Surrogate-model predictions

crystal  symmetry  system  method  remark  result
2H-WSe2  P63/mmc  substitutional Al on the W site as a nearest neighbour of Fe at a site normally held by W  ML-HSE06  shallow levels aren't counted  transition level above valence band (-1/-2) 0.61 eV
CuAu-I ordered InGaAs2  P-4m2  Ca_In substitution next to tellurium substituting for arsenic, an ordered alloy  estimated HSE06  -  binding energy at E_F = mid-gap 0.41 eV
Hf0.5Zr0.5O2 in hafnia's polar orthorhombic form, with Hf and Zr in alternate (001) planes  -  Re substituting for Hf paired with a single Ca atom replacing Zr at nearest-neighbour distance  ML-estimated HSE06  -  binding energy for all-neutral constituents 4.95 eV
α-Al2O3  R-3c  single Ag atom replacing Al and the S_O substitutional defect side by side  estimated HSE06  shallow levels aren't counted  +4/+2 level relative to the VBM 0.96 eV
tetragonal SrTiO3  -  Mo on Ti's site next to N on O's site  surrogate HSE06  shallow levels aren't counted  transition level below conduction band (+1/0) 0.6 eV
β-Ga2O3  C2/m  O_i interstitial beside a N atom at an interstitial site  estimated HSE06  -  binding energy at E_F = the conduction band's bottom 0.04 eV
monoclinic HfO2  -  extra, interstitial H atom beside Fe replacing a Hf atom  ML-HSE06  shallow levels aren't counted  -1/-3 level relative to the VBM 4.77 eV
zinc-blende ZnS  -  one C atom in an interstitial position and the Si_Zn substitutional defect side by side  ML-HSE06  shallow levels aren't counted  (+2/+1) level measured from the valence band maximum 1.35 eV
alpha-quartz SiO2  P3221  nearest-neighbor pair of Zr replacing a Si atom and a Sc atom occupying a Si site  surrogate HSE06  shallow levels aren't counted  transition level above valence band (0/-1) 1.9 eV
wurtzite GaN  P63mc  1NN complex of a single Li interstitial with one Ga atom in an interstitial position  ML-HSE06  -  binding energy for Ga_i(+1) + Li_i(+1) → Ga_i–Li_i(+2) -0.11 eV
bixbyite Y2O3  -  V_Y vacancy next to a Li interstitial  surrogate HSE06  -  equilibrium binding energy at mid-gap 2.41 eV
MgO  Fm-3m  gallium atom occupying a magnesium site next to phosphorus replacing an oxygen atom  ML-predicted HSE06  shallow levels aren't counted  position of the +2/+1 level above the VBM 1.6 eV
4H-SiC  -  Fe_int in the +1 charge state  surrogate HSE06  -  energy barrier for diffusion (excluding formation) 2.24 eV
SnO2  P42/mnm  interstitial Sb atom with charge -1, rutile  ML-r2SCAN  -  long-range migration barrier 0.86 eV
rutile TiO2  -  Zn on the Ti sublattice directly beside the Nb_Ti substitutional defect  surrogate HSE06  shallow levels aren't counted  E(+1/-1) − E_VBM 0.58 eV
silicon  -  Ag at a Si site paired with a Be interstitial  ML-predicted HSE06  -  fixed-charge binding energy for Ag_Si(0) + Be_i(0) → Ag_Si–Be_i(0) 1.58 eV
diamond  -  V_C-Li_i pair  surrogate HSE06  -  binding energy with the Fermi level at the conduction band's bottom 6.47 eV
ZnSe  -  mobile interstitial Mo, q = +1, zinc-blende  ML-estimated r2SCAN  -  hopping barrier for long-range diffusion 1.03 eV
bixbyite In2O3  -  1NN complex of the Cl-on-O substitution with the Ga-on-In substitution  ML-estimated HSE06  -  pair binding energy (Cl_O(+1) + Ga_In(0) → Cl_O–Ga_In(+1)) 0.41 eV
ZnO  -  diffusing Te interstitials [+4], wurtzite  ML-predicted r2SCAN  -  migration energy 1.5 eV
c-BN  -  single S atom replacing N immediately neighbouring In occupying one B site  estimated HSE06  -  binding energy when E_F lies at mid-gap -0.54 eV
wurtzite AlN  P63mc  Ge on Al's site next to Sr on Al's site  ML-estimated HSE06  -  binding energy associated with Ge_Al(+1) + Sr_Al(0) → Ge_Al–Sr_Al(+1) 0.27 eV
SiGe, ordered as zinc blende (the real alloy is random)  -  1NN complex of a single Se atom replacing Si with an extra F atom between lattice sites  ML-predicted HSE06  -  binding energy of the neutral pair 1.32 eV
2H-MoS2  P63/mmc  interstitial Cr next to interstitial H  ML-predicted HSE06  -  association energy for Cr_i(+1) + H_i(0) → Cr_i–H_i(+1) 1.49 eV
GaAs  -  vanadium interstitial neighboring the hydrogen interstitial  estimated hybrid DFT (HSE06)  -  E_bind (energy released on pairing) for (H(i)-vanadium(i))^+1 formed from H(i)^+1 + vanadium(i)^0 1.28 eV
InP  F-43m  interstitial C atoms [-2], zinc-blende  surrogate r2SCAN  -  hopping barrier for long-range diffusion 1.23 eV
tetragonal ZrO2  -  In interstitial, q = +3  ML-predicted r2SCAN  -  kinetic barrier to long-range diffusion 2.11 eV
α-quartz GeO2  P3121  substitutional Cd on the Ge site and the N_O substitutional defect on neighbouring sites  ML-predicted HSE06  shallow levels aren't counted  depth of the +1/0 level below the CBM 3.27 eV
HfSiO4  I41/amd  migration of interstitial Mn, zircon-type, charge +3  ML-HSE06  -  migration energy 0.67 eV
wurtzite BeO  -  nearest-neighbor pair of tellurium substituting for oxygen and phosphorus in place of one oxygen atom  ML-HSE06  shallow levels aren't counted  ε(+4/+3) referenced to the valence band edge 0.12 eV
hexagonal La2O3  -  F substituting for O directly beside one Fe atom in an interstitial position  surrogate HSE06  shallow levels aren't counted  (-1/-3) level measured from the valence band maximum 5.2 eV
TiSi2  -  C_Si bound to a nearest-neighbour Si vacancy, C54  ML-predicted r2SCAN  -  hopping barrier for long-range diffusion 1.03 eV